Neural-network predictions for known or invented materials (not first-principles results)

Crystal, Space group, Theory, Predicted min. direct gap (incl. SOC) [eV]
Hf₂Ni₂InBi, "I4̄2d, tetragonal", ML-r2SCAN, 0.43
Sc₂Pd₂BiSb, "Pm, monoclinic", ML-HSE06, 0.45
Ag₂CdGeS₄, "Ama2, orthorhombic", ML-HSE06, 1.79
KNa₂AlF₆, "R3̄, rhombohedral", ML-HSE06, 8.87
SrSn₂O₂(PO₄)₂, "Fddd, orthorhombic", ML-r2SCAN, 3.54
La3Hf2Sb3Te4O24, C2, ML-r2SCAN, 3.63
K₃Zn₂SbO₆, "C2/m, monoclinic", ML-r2SCAN, 3.02
Rb₂Li₁₄Zr₃O₁₄, "Immm, orthorhombic", ML-r2SCAN, 5.09
ordered Cs₀.₂₅K₀.₂₅Na₀.₅Br, "P2/m, monoclinic", ML-HSE06, 5.17
K₂AgBiF₆, "I4/m, tetragonal", ML-r²SCAN+rVV10, 3.19
Mg2As2Se4SBr6, C2/m, ML-r²SCAN+rVV10, 1.35
TlAs₂, "P2₁/c, monoclinic", ML-HSE06, 0.66